Estimates for ideal, clean interfaces

| Crystal | Functional | Remark | Ideal work of separation [J/m^2] |
|---|---|---|---|
| I4/m Hf5Te4(110) on Pm-3m TaIr3(100) | estimated r2SCAN+rVV10 | - | 2.78 |
| Sb(0001)/YI₃(0001) | estimated r2SCAN+rVV10 | this method failed a lab check: work of separation | 0.24 |
| R-3m PtCoO2(0001) on Pm-3m HoRh(110) | estimated r2SCAN+rVV10 | - | 5.22 |
| TmIn₃(110)/Mo₂C(111) | estimated r2SCAN+rVV10 | - | 3.16 |
| AgScO₂(0001)/InGaO₃(0001) | estimated r2SCAN+rVV10 | - | 2.34 |
| YPtSb(110)/LuTaO₄(010) | estimated r2SCAN+rVV10 | - | 0.72 |
| Pm-3n Nb3Au(110) on Fm-3m Au(111) | estimated r2SCAN+rVV10 | - | 3.89 |
| Nb₄O₅(101)/Cd(0001) | estimated r2SCAN+rVV10 | - | 1.25 |
| SrHg(100)/LaScO₃(001) | estimated r2SCAN+rVV10 | this method failed a lab check: work of separation | 0.99 |
| Ti(0001)/LaS(100) | estimated r2SCAN+rVV10 | - | 1.99 |
| Ir₄Si₅(001)/Fe₃O₄(100) | estimated r2SCAN+rVV10 | - | 2.23 |
| Ir(100)/Nb₃Au(110) | estimated r2SCAN+rVV10 | - | 6.17 |
| Fm-3m TmN(100) on Fm-3m PbS(100) | estimated r2SCAN+rVV10 | - | 0.67 |
| Cs(100)/CuSbS₂(001) | estimated r2SCAN+rVV10 | this method failed a lab check: work of separation | 1.1 |
| MoO₃(100)/SrCN₂(011̄2) | estimated r2SCAN+rVV10 | - | 0.53 |
| V(110)/InGaSb₂(100) [zincblende (110)] | estimated r2SCAN+rVV10 | this method failed a lab check: work of separation | 2.41 |
| Fm-3m PrH2(110) on P21/m Nb2Se3(10-1) | estimated r2SCAN+rVV10 | - | 1.31 |
| V₃Sb(100)/NbAs₂(201̄) | estimated r2SCAN+rVV10 | - | 3.06 |
| Cr₃C₂(001)/tetragonal YSi₂(001) | estimated r2SCAN+rVV10 | - | 4.05 |
| Ni₃Se₂(101̄1)/SrMg₂As₂(101̄1) | estimated r2SCAN+rVV10 | this method failed a lab check: work of separation | 0.8 |
| LaInO₃(001) (orthorhombic perovskite structure)–K(110) interface | estimated r2SCAN+rVV10 | this method failed a lab check: a work of adhesion's change between two substrates | 1.04 |
| Zr₅Si₃(101̄0)/LiPb(011̄2) | estimated r2SCAN+rVV10 | - | 2.08 |
| C2/m CuAl(11-2) on Pm-3m LaPb3(110) | estimated r2SCAN+rVV10 | - | 1.77 |
| VN(100)/NiSb(101̄1) | estimated r2SCAN+rVV10 | - | 2.17 |